Estimates from a network trained on simulations for materials that may not exist (not first-principles results):

Sr3ZrTi2O9 (strontium zirconium titanium oxide) (space group C2/m, no. 12) by ML-r²SCAN → ΔE_f -3.51 eV/atom
Cu(111)–TiSi2(001) (C49 type) interface by ML-r2SCAN+rVV10 (remark: this method failed a lab check) → interfacial work of separation 3.10 J/m2
Ba3Co2S6 (barium cobalt sulfide) (space group C2/c, no. 15) by ML-r²SCAN → K_0 41.3 GPa
face-centered cubic Pd, isolated Ru solute atom by ML-r²SCAN → heat of solution with respect to the pure elemental solute 0.49 eV
Ba2InAsTe5 (space group Cmc21, no. 36) by ML-r2SCAN+rVV10 → CBM effective mass 0.29 m₀
intermetallic Ca3LaAu2 (space group P21/m, no. 11) by ML-r²SCAN → electrical resistivity at 300 K 99 μΩ·cm
LiSc3O4 (lithium scandium oxide) (space group I4/mmm, no. 139) by ML-r²SCAN → modulus of rigidity 121 GPa
GaAl2Se3 (space group P-31m), interstitial H by ML-r2SCAN+rVV10 with HSE06 band edges (remark: further charges may be stable) → trap level E_t − E_v (1+/0) 0.84 eV
Ga2SeS2 (space group I41md, no. 109) by ML-r²SCAN → estimated band gap 2.79 eV
K4Ba8TiPbO14 (space group R3m) by ML-r2SCAN, without spin-orbit coupling, over all directions → CBM effective mass 0.71 m₀
SrO-HfO2 glass (molar ratio 51:49) by ML-r²SCAN (remark: a learned potential made the glass) → static dielectric constant 14.9
Si0.56Sc0.29Al0.15O1.27N0.34 glass by ML-r²SCAN (remark: a learned potential made the glass) → E_form -2.72 eV/atom
intermetallic SmAg4Cd (space group F-43m, no. 216) by ML-r²SCAN → modulus of rigidity 33.6 GPa
intermetallic YAuAl (space group P-62m, no. 189) by ML-r²SCAN → Drude plasma energy ħΩ_p 3.72 eV
Sn3As2Se6 (space group P-1), (101) surface, from the bulk band edges by ML-HSE → ionization energy 4.87 eV
Se77Sb23 glass by ML-r2SCAN+rVV10 (remark: a learned potential made the glass) → Young's modulus (Y) 16.9 GPa
CuTaWO7 (copper tantalum tungsten oxide) (space group P21/c, no. 14) by ML-r2SCAN+rVV10 → modulus of rigidity 63 GPa
N20H8AsTe12 (space group P63/mmc, no. 194) by ML-HSE → estimated band gap 0.00 eV
C16H12Cl2CoO8 (space group P-1, no. 2) by ML-r2SCAN+rVV10 → K_0 21.3 GPa
Sb2Se3(100) [Pnma]/PbZrO3(100) [Pbam] stack by ML-r2SCAN+rVV10 with HSE06 band edges → hole barrier from the film into the substrate 0.57 eV
Ca(O2)2 (space group P2/m, no. 10) by ML-r²SCAN → modulus of rigidity 17.6 GPa
monolayer ZrS3 on VN(100) by ML-r2SCAN+rVV10 with HSE06 band edges (remark: this method failed a lab check) → n-type Schottky barrier 0.03 eV
intermetallic Pt3CuZn4 (space group I4/mmm, no. 139) by ML-r²SCAN → K_0 181 GPa
Mn2Al4Si5O18 (space group Cccm, no. 66) by ML-r2SCAN+U → K_0 126 GPa
junction between GaAs and Al0.0625Ga0.9375As0.375P0.625 on a (110) GaAs substrate by ML-HSE06 with spin–orbit coupling (remark: this method failed a lab check) → electron barrier from the first layer into the second layer 0.20 eV
Sc2TeSe2 (space group Immm, no. 71), Ga at an interstitial site (Ga_i), at the chemical potential limit most favorable to the defect by ML-r2SCAN+rVV10 with HSE06 band edges (remark: further charges may be stable) → formation energy for E_F in the middle of the band gap 0.64 eV
Si0.7Ca0.3O1.7 on a monolayer MoS2 substrate by ML-r2SCAN with hybrid band edges (remark: a learned potential made the glass; this method failed a lab check) → conduction-edge offset (insulator relative to the semiconductor) 3.02 eV
HfCdP2 (hafnium cadmium phosphide) (space group P3m1, no. 156), (01-14) surface, from the bulk band edges by ML-HSE → ionization energy 5.08 eV
Cmcm BaPd(111) on Pmc21 AlGaN2(100) [wurtzite (11-20)] by ML-r2SCAN+rVV10 (remark: this method failed a lab check) → interfacial work of separation 1.50 J/m2
Im-3m W(100) on Cmc21 Bi2GeO5(100) by ML-r2SCAN+rVV10 (remark: this method failed a lab check) → interfacial work of separation 3.81 J/m2
CaIn2B10S19 (space group C2, no. 5), Ca vacancy migration, ion charge: 2, path: the easiest by ML-HSE06 on a learned potential's paths → diffusion barrier 1.44 eV
Ba4FeIrO8 (barium iron iridium oxide) (space group Cmmm, no. 65) by ML-r2SCAN, without spin-orbit coupling, averaged at 300 K, over all directions → ⟨m_h*⟩ 4.2 m₀